| Formula | Symmetry | System | Theory | Remark | Result |
|---|---|---|---|---|---|
| U2SbP6I3O24 | Cmm2 | - | ML-r²SCAN | - | ε(0) 9.3 |
| melt-quenched amorphous ZrAsPSe (atomic ratio Zr:As:P:Se = 9:9:33:49) | - | - | ML-r2SCAN with HSE06's shift | a learned potential made the glass; this method failed a lab check | estimated E_g (Tauc) 1.51 eV |
| NiAl(110) (Pm-3m)/AlGaN2(010) (Pmc21) [wurtzite (10-10)] interface | - | - | ML-r2SCAN+rVV10 with HSE06 band edges | this method failed a lab check | Schottky barrier Φ_n 2.06 eV |
| SnAlPtCa | Cmc21 | - | ML-r²SCAN | - | bulk modulus B_0 79 GPa |
| Ga2H3F3 | R32 | (10-11) surface | ML-r²SCAN | - | ionization potential (IP) 7.49 eV |
| Cs2Co2Cu3F12 | P2/m | - | ML-r2SCAN+U | - | estimated band gap E_g 1.26 eV |
| In(101) on an IrO2(110) substrate | - | - | ML-r2SCAN+rVV10 | this method failed a lab check | reversible work per unit area to separate the interface into two free surfaces 2.40 J/m2 |
| Nb4Th3Ba3N14 | I-43m | (110) surface | ML-r²SCAN | - | E_vac − E_F 3.82 eV |
| K2NaGaSb2 | Ibam | at 300 K | ML-r²SCAN | - | k_L (no isotope scattering) 1.47 W/mK |
| C13H23BrO | P21 | (001) surface | ML-r²SCAN | - | adsorption energy of OOH calculated with the r²SCAN functional 4.33 eV |
| 1L MoSi2N4/HfN(100) | - | - | ML-r2SCAN+rVV10 | - | work of separation without relaxation 0.83 J/m2 |
| melt-quenched amorphous Zr22.4Bi9.8Ti2.8O65 | - | - | ML-r²SCAN | a learned potential made the glass | static relative permittivity 25.3 |
| R-3m RbTmS2(0001) on Fm-3m K2S(111) | - | - | ML-r2SCAN+rVV10 | this method failed a lab check | work per unit area to separate the interface into two free surfaces 0.59 J/m2 |
| Pd(100) (Fm-3m)/AgInO2(11-20) (R-3m) interface | - | - | ML-r2SCAN+rVV10 with HSE06 band edges | this method failed a lab check | Schottky barrier Φ_n 0.31 eV |
| V5C2 | C2/c | - | ML-r²SCAN | - | resistivity ρ at 300 K 75 uOhm cm |
| a-SiO2/a-HfO2 interface with SrO_x interlayer | - | - | ML-r²SCAN | a learned potential made the glass; this method failed a lab check; the HfO2 is largely crystalline | V_t shift -1.148 V |
| Bi4Ga5K5Sb10As6 | Pm | - | ML-r²SCAN | - | bulk modulus B_0 24.8 GPa |
| Y2TeO6 | Pmn21 | Y vacancy | ML-HSE06 | further charges may be stable | (0/-) charge transition level above the VBM 1.76 eV |
| FePtTiGe | F-43m | (110) surface | ML-r²SCAN | - | surface energy per unit area 1.60 J/m2 |
| MoAsO4 | Cmcm | - | ML-r2SCAN+U and HSE06 | - | ε(0) 9.5 |
| Pd2BaSi | Pnma | neutral Si vacancy, Si-rich | ML-r²SCAN | - | defect formation energy 1.97 eV |
| Bi14Al14Gd2Sr21O24 | I-4 | - | ML-r²SCAN | without LO-TO splitting | highest-frequency Γ mode without LO–TO splitting 718 cm⁻¹ |
| melt-quenched amorphous AsS (atomic ratio As:S = 41:59) | - | - | an ML model of a learned potential | - | density 2.99 g cm⁻³ |
| TlIn3(BO3)4 | R-3c | - | ML-r2SCAN+rVV10 | - | bulk modulus B_0 169 GPa |